Approximate values: calculated results with some random noise added.

Estimated Eb (isolated defects minus complex) for Sn_In (q = +1) + O_i (q = -2) → (Sn_In–O_i) (q = -1) for the O_i–Sn_In center in bixbyite In2O3 (approximate PBE0): about 0.7 eV.
The approximate HSE06 result for the Eb (isolated defects minus complex) for O_As (q = +1) + v_Ga (q = -1) → (O_As–v_Ga) (q = 0) of the v_Ga–O_As center in zinc-blende GaAs (F-43m, cubic) (remark: v_Ga can rearrange into a lower defect) is about 1.6 eV.
Based on approximate HSE06, the Eb (isolated defects minus complex) for Cl_O (q = -1) + F_O (q = -1) → (Cl_O–F_O) (q = -2) for the F_O–Cl_O center in α-Al2O3 (R-3c, rhombohedral) (remark: the host may rearrange around Cl_O(-1)) is estimated at about 2.17 eV.
Density functional theory with approximate HSE06 puts the Eb (isolated defects minus complex) for Fermi energy at the valence band edge for the N_O–Mg_Cu center in Cu2O (Pn-3m, cubic) (remark: Mg_Cu–N_O(+1) has rearranged away from the named sites) at 0.0 eV.
For the O_S–C_S center in molybdenite (MoS2) (P63/mmc, hexagonal) (remark: C_S–O_S(-1) has its parts in two layers), approximate HSE06 gives the Eb (isolated defects minus complex) for Fermi energy at mid-gap as 0.20 eV.
In this work, the Eb (isolated defects minus complex) for Al_Mg (q = +1) + Sc_Mg (q = 0) → (Al_Mg–Sc_Mg) (q = +1) for the Sc_Mg–Al_Mg center in B1 MgO at the approximate HSE06 level is 0.28 eV.
Note that the approximate r²SCAN Eb (isolated defects minus complex) for P_Si (q = +1) + C_i (q = -1) → (P_Si–C_i) (q = 0) for the C_i–P_Si center in 4H-SiC is 1.17 eV.
The approximate r²SCAN functional places the Eb (isolated defects minus complex) for Mg_B (q = -1) + v_B (q = -1) → (Mg_B–v_B) (q = -2) for Mg on B's site next to a vacancy of B in BN (F-43m) (remark: Mg_B–v_B can rearrange into a lower defect) at about -0.4 eV.
Based on approximate PBE0, the Eb (isolated defects minus complex) for S_N (q = +1) + Sc_Al (q = 0) → (S_N–Sc_Al) (q = +1) for the Sc_Al–S_N center in 2H-AlN is estimated at about 0.51 eV.
Approximate r²SCAN Eb (isolated defects minus complex) for Li_Zn (q = -1) + v_Ga (q = -3) → (Li_Zn–v_Ga) (q = -4) for the v_Ga–Li_Zn center in ZnGaInO4 (P2/m, monoclinic, ordered alloy phase) (remark: Li_Zn–v_Ga(-4) can rearrange into a lower defect; Li_Zn–v_Ga(-4) may not be converged; Li_Zn–v_Ga can rearrange into a lower defect; v_Ga can rearrange into a lower defect): -1.34 eV.
The approximate r²SCAN number for the Eb (isolated defects minus complex) for B_Ga (q = 0) + v_Ga (q = -3) → (B_Ga–v_Ga) (q = -3) of the v_Ga–B_Ga center in cubic GaAs (remark: B_Ga–v_Ga can rearrange into a lower defect; v_Ga can rearrange into a lower defect) is about -0.3 eV.
